an ML model of the study of adsorption in HSE06 (starting from r2SCAN+rVV10's structures) predicts that a (130)-oriented surface of orthorhombic CrSc2Si6 in C222, #21 has an O adsorption energy (HSE06) of -1.82 eV.
ML-DFT (r2SCAN) predicts that the (120) surface of ZnRe2O8 in P-4 has a VBM depth below vacuum of 8.82 eV.
ML-r2SCAN with HSE06's shift gives melt-quenched amorphous (Ga2O3)0.399(BaO)0.503(WO3)0.098 (remark: a learned potential made the glass; this method failed a lab check) an estimated optical gap E_opt from Tauc extrapolation of 4.24 eV.
ML-DFT (r2SCAN) predicts that trigonal Hf2N2Sc3Ti in P3m1, #156 has a ΔH_f of -1.00 eV/atom.
ML-DFT (r2SCAN) predicts that the interface between crystalline Hf3TiN4 and a-HfO2, with 2 interfacial O atoms per nm² (remark: a learned potential made the glass) has an unrelaxed work of adhesion of 4.36 J/m².
ML-DFT (r2SCAN) gives rhombohedral Be2Si15Sr2 in R3, #146 a high-frequency relative permittivity of 15.0.
ML-DFT-PBEsol predicts that In2Fe2MoWO12 in P-1 has a static dielectric constant ε_0 of 32.7.
ML-DD-r2SCANH with spin-orbit coupling gives tetragonal Fr4O4Ru in I4/m, #87 an estimated energy band gap of 2.77 eV.
ML-PBE0 gives trigonal Co2CuLa3O9 in P-3c1, #165 a ΔH_f of -2.35 eV/atom.
ML-r2SCAN+rVV10 gives amorphous In55Ga18W16Sn11 oxide (remark: a learned potential made the glass) a dens. of 6.66 g/cm^3.
ML-r2SCAN with hybrid band edges predicts that a-Hf0.8Zr0.2O1.22N0.52 on Ge7Sn (remark: a learned potential made the glass; this method failed a lab check) has an electron barrier height of 2.28 eV.
ML-r2SCAN+U+rVV10 and HSE06 gives Sc3(SO4)2(OH)5·2H2O in P1 a static dielectric constant ε_0 of 7.5.
ML-r2SCAN+rVV10 gives tetragonal strontium hydride bromide in P4/nmm, #129 a hole effective mass of 1.28 mₑ.
ML-hybrid DFT (HSE06) predicts that monoclinic Al2BiGe in C2, #5 has an estimated energy band gap of 0.00 eV.
ML-hybrid DFT (HSE06) gives melt-quenched amorphous (SiO2)0.701(Y2O3)0.299 (remark: a learned potential made the glass) an estimated band gap including tail states of 5.73 eV.
ML-r2SCAN+rVV10 gives hexagonal As2Ca3P4Sn3 in P-62m, #189 a hole effective mass of 0.44 mₑ.
ML-r2SCAN+rVV10 predicts that melt-quenched amorphous (ZrO2)0.658(Ta2O5)0.188(Al2O3)0.154 (remark: a learned potential made the glass) has a dens. of 5.94 g/cm^3.
ML-DFT (r2SCAN) gives the (100) surface of YGa2N3 in Cmc21 a VBM depth below vacuum of 4.45 eV.
ML-DFT (r2SCAN) predicts that hexagonal AlCoS7Sm3 in P6_3, #173 has a static dielectric constant ε_0 of 16.3.
ML-r2SCAN+rVV10 with HSE06 band edges predicts that the rhombohedral BaTiF6(10-10)/hexagonal PbI2(0001) [4H polytype] heterojunction has a hole barrier from the film into the substrate of -4.23 eV.
ML-HSE06 + spin-orbit coupling gives the Zn0.1875Cd0.5625Mg0.25S0.9375Te0.0625/Al0.75Ga0.25P heterojunction on a (001) InP substrate (remark: this method failed a lab check) an electron barrier from the first layer into the second layer of 0.07 eV.
ML-r2SCAN, quasi-harmonic to first order predicts that tetragonal AcO2SeY in P4mm, #99 has a mean linear thermal expansion coefficient at 300 K from r2SCAN of 7.3 10⁻⁶/K.
ML-DFT (r2SCAN) gives cubic Ba2C5Ge2Sb9Zr15 in I-43m, #217 a Drude plasma energy ħΩ_p of 1.79 eV.
ML-r2SCAN+rVV10 predicts that melt-quenched amorphous (Bi2O3)0.613(ZrO2)0.387 (remark: a learned potential made the glass) has a Young's modulus of elasticity of 54 GPa.
ML-r2SCAN+rVV10 predicts that tetragonal Ni2Se4W in I-42m, #121 has an elastic shear modulus of 15.1 GPa.
ML-DFT (r2SCAN) predicts that YNb2Al4 in I4/mmm has an elastic shear modulus of 81 GPa.
ML-r2SCAN+rVV10 predicts that Cs3LaAc2S6 in C2/m has a m_e* of 0.58 mₑ.
ML-RPBE gives a (01-13)-oriented surface of stillwellite-(Ce) (BCeO5Si) a H adsorption energy (RPBE) of 0.01 eV.
ML-HSEsol predicts that monoclinic Pb11Rb12Sb12Se36Zn in Cm, #8 has an estimated energy band gap of 1.23 eV.
ML-DFT (r2SCAN) gives orthorhombic Ir3Ti2V in Pmmm, #47 a ΔH_f of -0.81 eV/atom.
ML-r2SCAN with hybrid band edges gives a-Sr0.6Ti0.4O1.4 on GaSb (remark: a learned potential made the glass; this method failed a lab check) an electron barrier height of 2.11 eV.
ML-r2SCAN+rVV10 gives melt-quenched amorphous Al0.49Si0.38Y0.09B0.04O0.566N0.75 (remark: a learned potential made the glass) a per-atom formation energy of -2.04 eV/atom.